Machine-learning estimates, not calculations

estimated r²SCAN+rVV10 predicts that a film of D0a Cu3Al(100) on hexagonal NbN(10-10) has a work of separation W_sep of 2.02 J/m2.
estimated r²SCAN+rVV10 predicts that a film of cubic RuAl(100) on orthorhombic Cu2GeTe3(010) has a work of separation W_sep of 2.97 J/m2.
estimated r²SCAN+rVV10 predicts that a film of face-centered cubic Au(100) on L21 Co2FeSi(111) has a work of separation W_sep of 3.38 J/m2.
estimated r²SCAN+rVV10 predicts that Fm-3m Au(100) on Pm-3m CsPbBr3(100) (remark: this method failed a lab check: work of separation) has a work of separation W_sep of 0.66 J/m2.